Estimates for ideal, clean interfaces

C(110) (Fd-3m) grown on RbO(001) (Immm) by ML-predicted r²SCAN+rVV10 => interface separation energy 0.51 J/m²
P4/mbm RbAlF4(100) on P63mc GaN(10-10) by ML-predicted r²SCAN+rVV10 => interface separation energy 0.9 J/m²
Pnma MoGe2(101) on P-3m1 MgBr2(0001) by ML-predicted r²SCAN+rVV10 (remark: this method failed a lab check: work of separation) => interface separation energy 0.39 J/m²
Co2FeAl(111) (Fm-3m) grown on NiSb(0001) (P63/mmc) by ML-predicted r²SCAN+rVV10 => interface separation energy 4.94 J/m²
TbN(100) (Fm-3m) grown on BaGeF6(01-12) (R-3m) by ML-predicted r²SCAN+rVV10 => interface separation energy 0.87 J/m²
Nb3Au(100) (Pm-3n) grown on W(100) (Pm-3n) by ML-predicted r²SCAN+rVV10 => interface separation energy 6.46 J/m²
NbSe2(0001) (P63/mmc) grown on Bi2O2Se(101) (I4/mmm) by ML-predicted r²SCAN+rVV10 (remark: this method failed a lab check: work of separation) => interface separation energy 0.46 J/m²
Ta(111) (Im-3m) grown on Sr2Ge(100) (Pnma) by ML-predicted r²SCAN+rVV10 (remark: this method failed a lab check: work of separation) => interface separation energy 1.71 J/m²
Pnma SrCaGe(100) on R-3m CdCl2(0001) by ML-predicted r²SCAN+rVV10 => interface separation energy 0.41 J/m²
C40-type NbSi2(11−21)–Os(0001) interface by ML-predicted r²SCAN+rVV10 (remark: this method has passed no lab check, and failed one on pairs that react) => work of interfacial separation per unit area 5.02 J/m²
CdF2(111) (Fm-3m) grown on Ag2BaS2(0001) (P-3m1) by ML-predicted r²SCAN+rVV10 => interface separation energy 0.48 J/m²
C(110) (diamond type)–Au(111) interface by ML-predicted r²SCAN+rVV10 (remark: this method failed its lab check) => work of interfacial separation per unit area 2.02 J/m²
Pm-3m RuAl(100) on R-3m RbSmO2(10-14) by ML-predicted r²SCAN+rVV10 (remark: this method failed a lab check: work of separation) => interface separation energy 1.57 J/m²
P-3m1 Co2AlSi2(0001) on R-3m SrZrN2(10-14) by ML-predicted r²SCAN+rVV10 (remark: this method failed a lab check: work of separation) => interface separation energy 1.63 J/m²
Im-3m W(100) on Cmcm YSi(001) by ML-predicted r²SCAN+rVV10 => interface separation energy 3.85 J/m²
ScPt(110) (Pm-3m) grown on YRh2(110) (Fd-3m) by ML-predicted r²SCAN+rVV10 => interface separation energy 3.2 J/m²
TiSi(210) (Pnma) grown on TeO2(100) (P41212) by ML-predicted r²SCAN+rVV10 (remark: this method failed a lab check: work of separation) => interface separation energy 1.24 J/m²
CoSn(10-10) (P6/mmm) grown on Ge(100) (Fd-3m) by ML-predicted r²SCAN+rVV10 (remark: this method failed a lab check: work of separation) => interface separation energy 2.91 J/m²
Pnma IrSi(011) on P4/mmm MnGa(001) by ML-predicted r²SCAN+rVV10 => interface separation energy 3.55 J/m²
P63mc InN(11-20) on I41/amd TaBO4(100) by ML-predicted r²SCAN+rVV10 => interface separation energy 1.12 J/m²
TiN(100) (Fm-3m) grown on VTc(110) (Pm-3m) by ML-predicted r²SCAN+rVV10 => interface separation energy 2.67 J/m²
B13C2(01-12) (R-3m) grown on LaMg(110) (Pm-3m) by ML-predicted r²SCAN+rVV10 => interface separation energy 3.55 J/m²
Al(100) (Fm-3m) grown on ScTe(10-10) (P63/mmc) by ML-predicted r²SCAN+rVV10 => interface separation energy 0.57 J/m²
Pnma NiGe(101) on P63/mmc NiSb(0001) by ML-predicted r²SCAN+rVV10 => interface separation energy 3.24 J/m²
P63/mmc Ru(0001) on P42/nmc HfO2(101) by ML-predicted r²SCAN+rVV10 (remark: this method failed a lab check: work of separation) => interface separation energy 1.63 J/m²
Mg(10-11) (P63/mmc) grown on TbAs(100) (Fm-3m) by ML-predicted r²SCAN+rVV10 => interface separation energy 1.2 J/m²
Fd-3m YIr2(111) on F-43m BeSe(110) by ML-predicted r²SCAN+rVV10 (remark: this method failed a lab check: work of separation) => interface separation energy 1.72 J/m²
YRh2(110) (Fd-3m) grown on Ni2Ge(100) (Pnma) by ML-predicted r²SCAN+rVV10 => interface separation energy 3.35 J/m²
AuSn(10-10) (P63/mmc) grown on Pr2O2S(0001) (P-3m1) by ML-predicted r²SCAN+rVV10 (remark: this method failed a lab check: work of separation) => interface separation energy 0.64 J/m²
Nb3B2(100) (P4/mbm) grown on BeO(11-20) (P63mc) by ML-predicted r²SCAN+rVV10 (remark: this method failed a lab check: work of separation) => interface separation energy 1.56 J/m²
FeNi3(100) (Pm-3m) grown on NiGe(011) (Pnma) by ML-predicted r²SCAN+rVV10 => interface separation energy 3.26 J/m²
MoTe2(001) (P21/m) grown on Co2Si(101) (Pnma) by ML-predicted r²SCAN+rVV10 => interface separation energy 1.49 J/m²